Machine-learning estimates for known or invented materials

ML-DFT-r2SCAN run on Mg₂NiRh [P4/mmm, No. 123] finished: unscreened free-electron (Drude) plasma energy = 5.3 eV
ML-DFT-r2SCAN run on Ba₂Au₄GaSb₃ [P4̄m2, No. 115] finished: unscreened free-electron (Drude) plasma energy = 3.9 eV
ML-DFT-r2SCAN run on Mn₂IrPd [P4/mmm, No. 123] finished: unscreened free-electron (Drude) plasma energy = 4.1 eV
ML-DFT-r2SCAN run on CoNiCu [P4/nmm] finished: unscreened free-electron (Drude) plasma energy = 6.7 eV
ML-DFT-r2SCAN run on Rh₂AgSr [P31m, No. 157] finished: unscreened free-electron (Drude) plasma energy = 3.8 eV
ML-r2SCAN+rVV10 run on RbYbSe₂ [P6₃/mmc, No. 194] finished: unscreened free-electron (Drude) plasma energy = 1.2 eV
ML-DFT-r2SCAN run on Rh₅Pd₄Pt [P2₁/m, No. 11] finished: unscreened free-electron (Drude) plasma energy = 6.1 eV
ML-DFT-r2SCAN run on YV₂Ir₂Ru [P4/mmm, No. 123] finished: unscreened free-electron (Drude) plasma energy = 3.6 eV
ML-DFT-r2SCAN run on Ti₄NiRh [I422, No. 97] finished: unscreened free-electron (Drude) plasma energy = 2.9 eV
ML-DFT-r2SCAN run on Sn₄RuPt₃ [Pmmm, No. 47] finished: unscreened free-electron (Drude) plasma energy = 5.4 eV
ML-DFT-r2SCAN run on Ca₂Ni₁₆In [R3m, No. 160] finished: unscreened free-electron (Drude) plasma energy = 3.1 eV
ML-DFT-r2SCAN run on SrMgAgZr₂ [I4̄m2, No. 119] finished: unscreened free-electron (Drude) plasma energy = 2.7 eV
ML-DFT-r2SCAN run on Sc₂CrRu₅B₂ [P4/mbm, No. 127] finished: unscreened free-electron (Drude) plasma energy = 3.5 eV
ML-DFT-r2SCAN run on Ba₁₀Y₉Zn₂In₃ [Im3̄m, No. 229] finished: unscreened free-electron (Drude) plasma energy = 1.5 eV
ML-DFT-r2SCAN run on TcCoPd [P3m1, No. 156] finished: unscreened free-electron (Drude) plasma energy = 5.1 eV
ML-DFT-r2SCAN run on BaNi₂Ge [Pmmn, No. 59] finished: unscreened free-electron (Drude) plasma energy = 3.6 eV